Machine-learning estimates, not calculations

1. monoclinic ZrO2 (No. 14), Fe_{Zr}-Sr_{Zr} pair: ML-HSE06 hybrid DFT (remark: shallow levels aren't counted) transition level above valence band (-1/-2) 1.74 eV
2. monoclinic HfO2 (P21/c), Ba on Hf's site next to La on Hf's site: surrogate HSE06 hybrid DFT (remark: shallow levels aren't counted) transition level above valence band (+1/0) 0.48 eV
3. Si, K_{Si}-Ni_{i} pair: estimated HSE06 hybrid DFT (remark: shallow levels aren't counted) transition level above valence band (0/-1) 0.73 eV
4. GaAs, Ag_{Ga}-N_{i} pair: ML-HSE06 hybrid DFT (remark: shallow levels aren't counted) transition level above valence band (-1/-2) 1.07 eV
5. 3C-SiC, vacancy-assisted diffusion of substitutional Sn on Si sites, q=0: ML-HSE06 hybrid DFT migration barrier 6.08 eV
6. theta-Al2O3 (No. 12), Lu_{Al}-Sn_{Al} pair: surrogate HSE06 hybrid DFT binding energy (positive if they attract) (Lu_Al(0) + Sn_Al(-1) → Lu_Al–Sn_Al(-1)) 0.3 eV
7. InGaZnO4 (No. 10), Mn_{Zn}-K_{i} pair, ordered alloy structure: surrogate HSE06 hybrid DFT (remark: shallow levels aren't counted) transition level above valence band (+3/+2) 0.13 eV
8. quartz (SiO2) (No. 154), As_{Si}-B_{Si} pair: surrogate HSE06 hybrid DFT (remark: shallow levels aren't counted) transition level above valence band (+1/0) 0.73 eV